Estimates for ideal, clean interfaces

1. CoSn2(101) on Nb(111): estimated r2SCAN+rVV10 ideal work of separation (W_sep) 3.23 J m⁻²
2. YPt3(100) on Ca4As2O(001): estimated r2SCAN+rVV10 (remark: this method failed a lab check: work of separation) ideal work of separation (W_sep) 1.99 J m⁻²
3. BaSrTi2O6(110) [perovskite (100)] on NdB3O6(10-1): estimated r2SCAN+rVV10 ideal work of separation (W_sep) 1.28 J m⁻²
4. YPd3(110) on TiAl(001): estimated r2SCAN+rVV10 ideal work of separation (W_sep) 4.58 J m⁻²
5. Y5Si3(0001) on YZn(111): estimated r2SCAN+rVV10 ideal work of separation (W_sep) 2.52 J m⁻²
6. Fe3Al2Si4(010) on PbS(110): estimated r2SCAN+rVV10 (remark: this method failed a lab check: work of separation) ideal work of separation (W_sep) 1.53 J m⁻²
7. Cd(10-10) on AlB2(10-11): estimated r2SCAN+rVV10 ideal work of separation (W_sep) 1.31 J m⁻²
8. CuAu(001) on Be(0001): estimated r2SCAN+rVV10 ideal work of separation (W_sep) 3.51 J m⁻²
9. Ti3Se4(10-10) on NbTe4(100): estimated r2SCAN+rVV10 ideal work of separation (W_sep) 1.03 J m⁻²
10. MgF2(100) on BP(100): estimated r2SCAN+rVV10 ideal work of separation (W_sep) 0.41 J m⁻²
11. Im-3m Ta(110) on P6/mmm NbB2(11-20): estimated r2SCAN+rVV10 ideal work of separation (W_sep) 5.01 J m⁻²
12. P6/mmm CoSn(20-21) on Fm-3m Au(111): estimated r2SCAN+rVV10 ideal work of separation (W_sep) 2.22 J m⁻²
13. Pnnm Zr2Se(110) on Fm-3m La(111): estimated r2SCAN+rVV10 ideal work of separation (W_sep) 2.19 J m⁻²
14. Pnma Ir2Si(001) on R-3 TiNb3O6(10-11): estimated r2SCAN+rVV10 (remark: this method failed a lab check: work of separation) ideal work of separation (W_sep) 1.58 J m⁻²
15. Cu2ZnGeTe4(001) on KAuO2(010): estimated r2SCAN+rVV10 ideal work of separation (W_sep) 0.48 J m⁻²
16. Cmcm HfSi2(001) on Pnma PtSi(011): estimated r2SCAN+rVV10 ideal work of separation (W_sep) 2.22 J m⁻²